Machine-learning estimates, not calculations

compound, theory, remark, work of separation [J/m²]
Fm-3m Ir(110) on P63/mmc Na3P(0001), ML-estimated r2SCAN+rVV10, this method failed a lab check: work of separation, 1.86
P4/nmm SnO(001) on P-43m Cu3VS4(100), ML-estimated r2SCAN+rVV10, -, 0.73